# ML estimates (not calculations)

CaZnSe₂ [Pmn2₁, no. 31] by ML-r²SCAN+rVV10 shifted to the HSE06 gap => long-wavelength refractive index 2.32
RbH₂AsO₄ [P2₁/m, no. 11] by ML-r²SCAN shifted to the HSE06 gap => long-wavelength refractive index 1.560
ZnSc₂O₄ [C2/m, no. 12] by ML-r²SCAN+rVV10 shifted to the HSE06 gap => long-wavelength refractive index 1.97
ZnBiF7 [P21/m] by ML-r²SCAN shifted to the HSE06 gap => long-wavelength refractive index 1.60
CuGa₃(PO₄)₄ [Pm, no. 6] by ML-r²SCAN+U shifted to the HSE06 gap => long-wavelength refractive index 1.95
C13H12F3N5 [P-1] by ML-r²SCAN+rVV10 shifted to the HSE06 gap => long-wavelength refractive index 1.75
Na₂CaZrSe₄ [P2/m, no. 10] by ML-r²SCAN+rVV10 shifted to the HSE06 gap => long-wavelength refractive index 2.53
Cs7RbPa8S24 [R-3] by ML-r²SCAN+rVV10 shifted to the HSE06 gap => long-wavelength refractive index 2.43
Li₂Cr₂O₇ [C2/c, no. 15] by ML-r²SCAN shifted to the HSE06 gap => long-wavelength refractive index 2.02
SrPSe₄ [P-1, no. 2] by ML-r²SCAN+rVV10 shifted to the HSE06 gap => long-wavelength refractive index 2.48
Pd2CO3 [P21/m] by ML-r²SCAN shifted to the HSE06 gap => long-wavelength refractive index 2.59
SrZr(AsO₄)₂ [C2/m, no. 12] by ML-r²SCAN shifted to the HSE06 gap => long-wavelength refractive index 1.73
BaLaBiO6 [P-31c] by ML-r²SCAN shifted to the HSE06 gap => long-wavelength refractive index 1.97
Li₅BO₄ [Pmmn, no. 59] by ML-r²SCAN shifted to the HSE06 gap => long-wavelength refractive index 1.589
C₁₁H₁₈SrO₁₀ [P-1, no. 2] by ML-r²SCAN+rVV10 shifted to the HSE06 gap => long-wavelength refractive index 1.589
C4H4B2N20 [P-1] by ML-r²SCAN+rVV10 shifted to the HSE06 gap => long-wavelength refractive index 1.83
C₈H₉NO₃ [P-1, no. 2] by ML-r²SCAN+rVV10 shifted to the HSE06 gap => long-wavelength refractive index 1.76
Rb₄MnPtBr₆Cl₆ [P2₁/c, no. 14] by ML-r²SCAN+rVV10 shifted to the HSE06 gap => long-wavelength refractive index 2.12
Rb₂MgGe₂H₄ [R-3m, no. 166] by ML-r²SCAN+rVV10 shifted to the HSE06 gap => long-wavelength refractive index 2.33
Cs₃K₂Rb₃Cl₈ [Cmmm, no. 65] by ML-r²SCAN+rVV10 shifted to the HSE06 gap => long-wavelength refractive index 1.547
FeTi₃As₂(CrO₄)₆ [R3, no. 146] by ML-r²SCAN+U shifted to the HSE06 gap => long-wavelength refractive index 2.38
Sb₂OCl₃ [C2/m, no. 12] by ML-r²SCAN+rVV10 shifted to the HSE06 gap => long-wavelength refractive index 2.34
AgCaF₃ [Pm-3m, no. 221] by ML-r²SCAN shifted to the HSE06 gap => long-wavelength refractive index 1.515
SnPdI₄ [P-1, no. 2] by ML-r²SCAN+U+rVV10 shifted to the HSE06 gap => long-wavelength refractive index 2.68